Machine-learning estimates, not calculations

estimated r2SCAN+rVV10 gives Sr(001) in contact with Nb2C(01−12) (anti-CdI2 structure) (remark: this method has passed no lab check, and failed one on pairs that react) a work of separation W_sep of 1.48 J m-2.
estimated r2SCAN+rVV10 predicts that cubic ScAl3(100) with a CsCl-type TiRe(100) overlayer has a work of separation W_sep of 4.48 J m-2.